Estimates, from a fitted model

Columns: ML-estimated Hill shear modulus [gigapascals]; ML-estimated volume per atom V₀ [Å^3]
calcium hafnium oxide Ca2HfO4: 77, 13.21
YFe4Si: 67, 14.33
sodium lithium cobalt oxide Na0.012Li0.108CoO2: 40.8, 10.59
Ba2Ni3Ge3H22: 19.4, 10.51
rhombohedral intermetallic Nb0.3Fe0.7 (space group No. 166): 93, 13.08
Ba2ZrSiS6: 25.1, 24.8
Si2P2O: 32.5, 18.23
intermetallic Nb0.832Ni1.6Pd0.4: 82, 13.24